Machine-learning estimates, not calculations

Au2O3(110) covered by CaS(100) | ML-estimated r2SCAN+rVV10 | work per unit area to separate the interface into two free surfaces: 2.5 J m⁻²
SnWO4(010) covered by Pd2Si(0001) | ML-estimated r2SCAN+rVV10 (remark: this method failed a lab check: work of separation) | work per unit area to separate the interface into two free surfaces: 1 J m⁻²